crystal, theory, remark, work of adhesion [J/m²]
2L-GeCr2S4, ML-r²SCAN+rVV10, this method failed a lab check, 0.366
2L-NbTe3, ML-r²SCAN+rVV10, this method failed a lab check, 0.409
2L-CrTiSe3, ML-r²SCAN+rVV10, this method failed a lab check, 0.345
bilayer Bi2Se2O9, ML-r²SCAN+rVV10, this method failed a lab check, 0.472
2L-HfTiSe4, ML-r²SCAN+rVV10, this method failed a lab check, 0.306
2L-Ti5P2S4, ML-r²SCAN+rVV10, this method failed a lab check, 0.396
bilayer BaThBr6, ML-r²SCAN+rVV10, this method failed a lab check, 0.374
2L-PtSbSe, ML-r²SCAN+rVV10, this method failed a lab check, 0.502